Within ML-r2SCAN+rVV10 with HSE06 band edges, monolayer MoSi2N4 on Ta2Se (remark: this method failed a lab check) is found to have an electron barrier of 0.29 eV. 1L ZrNCl supported on Ag(111) was studied in ML-r2SCAN+rVV10 with HSE06 band edges (remark: this method failed a lab check), where its electron barrier equals 0.12 eV. 1L BiOBr supported on ZrSiTe was studied in ML-r2SCAN+rVV10 with HSE06 band edges (remark: this method failed a lab check), where its electron barrier equals 0.04 eV. Within ML-r2SCAN+rVV10 with HSE06 band edges, 1L BiOCl supported on In(101) (remark: this method failed a lab check) is found to have an electron barrier of -0.31 eV. monolayer InSe on As(0001) was studied in ML-r2SCAN+rVV10 with HSE06 band edges (remark: this method failed a lab check), where its electron barrier equals 0.51 eV. 1L h-BN supported on Ag(110) was studied in ML-r2SCAN+rVV10 with HSE06 band edges (remark: this method failed a lab check), where its electron barrier equals 2.31 eV. Within ML-r2SCAN+rVV10 with HSE06 band edges, 1L ZrS2 supported on Rh(100) (remark: this method failed a lab check) is found to have an electron barrier of 0.68 eV. Within ML-r2SCAN+rVV10 with HSE06 band edges, monolayer ZrNCl on Ag(100) (remark: this method failed a lab check) is found to have an electron barrier of 0.11 eV.